# ML estimates for materials that may not exist

* Ac15Ag5Po4Te6Se15 (space group P1, #1): ML-r2SCAN+rVV10 bulk modulus 53 GPa
* CuRu on amorphous HfSiO4: ML-r²SCAN (remark: a learned potential made the glass; this method failed a lab check) effective work function 4.33 eV
* HgxZn1−xSe (x = 0.5)/Al0.8125Ga0.1875As0.375P0.625 heterojunction (substrate: GaP(001)): ML-HSE06+SOC (remark: this method failed a lab check) hole barrier from the first layer into the second 0.39 eV
* Dy (space group I4/mmm, #139), (0 0 1) slab: ML-r2SCAN+D4 surface energy 1.03 J/m2